* CaRb₂SeSi₂O₇F₂ (P2₁/c): ML-HSE estimated energy band gap 6.20 eV
* WNiBa₂O₆ (I4/m): ML-HSE high-frequency relative permittivity 4.43
* CdCuAgSiSe₄ (I4̄), point defect In(Cd), defect formation energy minimized over growth conditions: ML-r²SCAN with HSE06 band edges (remark: further charges may be stable) defect formation energy at mid-gap 0.37 eV
* Zn₂HgCaSe₄ (I4̄2m): ML-G0W0 with spin-orbit coupling estimated energy band gap 2.16 eV